Q: What does ML-r²SCAN give for P$_{4}$Pt$_{6}$Rh$_{4}$Au (R$\bar{3}$m, #166)?
A: The imaginary part of the interband dielectric function at 3 eV is 15.

Q: What does ML-r²SCAN give for GdCr2Ga2 (I4/mmm)?
A: The imaginary part of the interband dielectric function at 3 eV is 15.

Task: estimate the ML-r²SCAN result for Pt$_{6}$VZr$_{2}$ (C222, #21).
Answer: imaginary part of the interband dielectric function at 3 eV 22

Task: estimate the ML-r²SCAN result for Fe$_{3}$Sc (R$\bar{3}$m, #166).
Answer: imaginary part of the interband dielectric function at 3 eV 14

Task: estimate the ML-r²SCAN result for Mo$_{5}$Ta (F$\bar{4}$3m, #216).
Answer: imaginary part of the interband dielectric function at 3 eV 24

Task: estimate the ML-r²SCAN result for GaPtTiNi (F$\bar{4}$3m, #216).
Answer: imaginary part of the interband dielectric function at 3 eV 19

Q: What does ML-r²SCAN give for Rh$_{5}$Pt$_{6}$Ir$_{5}$Ag$_{4}$ (P$\bar{6}$m2, #187)?
A: The imaginary part of the interband dielectric function at 3 eV is 14.

Task: estimate the ML-r²SCAN result for AuSc$_{2}$N (Cmcm, #63).
Answer: imaginary part of the interband dielectric function at 3 eV 9

Task: estimate the ML-r²SCAN result for In$_{3}$Ti$_{2}$ (Fmmm, #69).
Answer: imaginary part of the interband dielectric function at 3 eV 16

Task: estimate the ML-r2SCAN+rVV10 result for SnSrSb$_{2}$ (P4/mmm, #123).
Answer: imaginary part of the interband dielectric function at 3 eV 8

Q: What does ML-r²SCAN give for CuIr$_{3}$In$_{2}$Ge$_{4}$ (P$\bar{4}$m2, #115)?
A: The imaginary part of the interband dielectric function at 3 eV is 12.

Q: What does ML-r2SCAN+rVV10 give for Bi$_{2}$Ti$_{3}$Sb (Immm, #71)?
A: The imaginary part of the interband dielectric function at 3 eV is 17.

Q: What does ML-r²SCAN give for AgZn$_{2}$AuSr (Imm2, #44)?
A: The imaginary part of the interband dielectric function at 3 eV is 4.0.

Q: What does ML-r²SCAN give for NIr$_{2}$Ge (Fm$\bar{3}$m, #225)?
A: The imaginary part of the interband dielectric function at 3 eV is 17.

Q: What does ML-r²SCAN give for Ag$_{4}$MgO (Cmmm, #65)?
A: The imaginary part of the interband dielectric function at 3 eV is 5.9.

Q: What does ML-r2SCAN+rVV10 give for GeSc$_{2}$Se$_{3}$ (Cmcm, #63)?
A: The imaginary part of the interband dielectric function at 3 eV is 11.